Estimates for ideal, clean interfaces

Fd-3m LaNi2 (111) grown on Fddd Ag2SeO4 (001) by surrogate r²SCAN+rVV10 (remark: this method failed a lab check: work of separation) => W_sep 3.19 J m⁻²
Sc(0001) on B-ended VB2(0001) (aluminium diboride structure) by surrogate r²SCAN+rVV10 (remark: this method has passed no lab check, and failed one on pairs that react) => W_sep 5.77 J m⁻²
I4/mmm In (001) grown on Cmcm CaTi2O4 (001) by surrogate r²SCAN+rVV10 => W_sep 1.18 J m⁻²
P-3m1 MgO2H2(0001) on P63/mmc MnTe(0001) by surrogate r²SCAN+rVV10 => W_sep 0.22 J m⁻²
Pna21 BiInO3(100) on R-3m NaErS2(10-14) by surrogate r²SCAN+rVV10 => W_sep 0.97 J m⁻²
P63/mmc Zr (0001) grown on I41/amd Sn (100) by surrogate r²SCAN+rVV10 => W_sep 3.17 J m⁻²
Pm-3m YPt3 (110) grown on Pm-3m ScRh3 (100) by surrogate r²SCAN+rVV10 => W_sep 4.4 J m⁻²
Fd-3m SrPd2 (110) grown on P63/mmc Nb2GaC (10-10) by surrogate r²SCAN+rVV10 => W_sep 2.27 J m⁻²
Pm-3n Nb3Au (111) grown on P42/mnm MgH2 (100) by surrogate r²SCAN+rVV10 (remark: this method failed a lab check: work of separation) => W_sep 2.06 J m⁻²
C2/m Y2Si2O7 (110) grown on Fm-3m CaS (100) by surrogate r²SCAN+rVV10 => W_sep 0.86 J m⁻²
I4/mcm Ir3Si (001) grown on P21/c TaON (100) by surrogate r²SCAN+rVV10 (remark: this method failed a lab check: work of separation) => W_sep 2.11 J m⁻²
P63/mmc MnTe (0001) grown on R3m MoS2 (0001) by surrogate r²SCAN+rVV10 => W_sep 0.22 J m⁻²
P2/c InTaO4(110) on Fm-3m SrO(100) by surrogate r²SCAN+rVV10 => W_sep 1.11 J m⁻²
P42/mnm IrO2 (100) grown on F-43m GaP (110) by surrogate r²SCAN+rVV10 (remark: this method failed a lab check: work of separation) => W_sep 2.01 J m⁻²
film of CuPd (110) on ReB2 (10−10) by surrogate r²SCAN+rVV10 (remark: this method has passed no lab check, and failed one on pairs that react) => W_sep 4.27 J m⁻²
P4/nmm SrTiN2 (001) grown on P-3m1 AgScSe2 (10-14) by surrogate r²SCAN+rVV10 => W_sep 0.99 J m⁻²
Ba(110) on Al2O3(0001) (corundum structure) by surrogate r²SCAN+rVV10 (remark: this method failed a lab check: a work of adhesion's change between two substrates) => W_sep 1.59 J m⁻²
Fm-3m Rh(111) on Fm-3m CoSi2(111) by surrogate r²SCAN+rVV10 => W_sep 4.54 J m⁻²
P63/mmc Ru2B3 (10-12) grown on P63/mmc Sr (10-10) by surrogate r²SCAN+rVV10 => W_sep 2.69 J m⁻²
I4/mmm WSi2(101) on Cmcm NbB(111) by surrogate r²SCAN+rVV10 => W_sep 3.83 J m⁻²
Al(001) on MgF2(100) (rutile structure) by surrogate r²SCAN+rVV10 (remark: this method failed a lab check: a work of adhesion's change between two substrates) => W_sep 0.22 J m⁻²
Pm-3m MgAu(100) on Ibam Ti6Ge5(110) by surrogate r²SCAN+rVV10 => W_sep 2.59 J m⁻²
P63/mmc Li3As (0001) grown on P-3m1 SrZn2As2 (0001) by surrogate r²SCAN+rVV10 => W_sep 1.41 J m⁻²
film of Ce (001) on BaO-terminated BaSnO3 (001) by surrogate r²SCAN+rVV10 (remark: this method failed a lab check: a work of adhesion's change between two substrates) => W_sep 1.2 J m⁻²